Surrogate-model predictions

LaRh2(111) (Fd-3m) on top of Al(111) (Fm-3m) by ML-estimated r2SCAN+rVV10 -> work of separation W_sep 3.71 J/m²
CoSi2(110) (Fm-3m) on top of ZrMo2(110) (Fd-3m) by ML-estimated r2SCAN+rVV10 -> work of separation W_sep 4.95 J/m²
P63/mmc Os(0001) on R-3m Ti5Al2C3(0001) by ML-estimated r2SCAN+rVV10 -> work of separation W_sep 5.7 J/m²
Co(110) (Fm-3m) on top of ErMg(111) (Pm-3m) by ML-estimated r2SCAN+rVV10 -> work of separation W_sep 3.34 J/m²
Pm-3m PrMg(100) on Pm-3m NiAl(110) by ML-estimated r2SCAN+rVV10 -> work of separation W_sep 2.38 J/m²
ZnAl2S4(111) (Fd-3m) on top of CaIn2P2(0001) (P63/mmc) by ML-estimated r2SCAN+rVV10 -> work of separation W_sep 1.36 J/m²
ThP(100) (Fm-3m) on top of CuAl(11-2) (C2/m) by ML-estimated r2SCAN+rVV10 -> work of separation W_sep 1.77 J/m²
YAg(100) (Pm-3m) on top of TiO2(101) (I41/amd) by ML-estimated r2SCAN+rVV10 (remark: this method failed a lab check: work of separation) -> work of separation W_sep 2.98 J/m²